crystal	symmetry	theory	static dielectric constant ε_0
BaRa2SrTa2O9	#1	ML-r²SCAN	37.7
Bi4NiSe7	#164	ML-r2SCAN and r2SCAN+rVV10	55.8
K3InV2O8	#164	ML-r²SCAN	10.9
BeZnS4	#14	ML-HSEsol	8.2
ordered Ga0.25Al0.75N	#215	ML-r²SCAN	8.4
CsCu2Cl3	Cmcm	ML-r2SCAN and r2SCAN+rVV10	6.6
C8H7NS	P21	ML-r²SCAN	3.96
RbBa3ScGe4Te3	#2	ML-r2SCAN and r2SCAN+rVV10	13.3
LaPaO4	#141	ML-PBEsol+U	26.6
Ga4Sn3O12	#2	ML-r²SCAN	14.3
Cd(IO3)F	#19	ML-HSE	9.1
CsPd2F5	#74	ML-r2SCAN and HSE06	5.93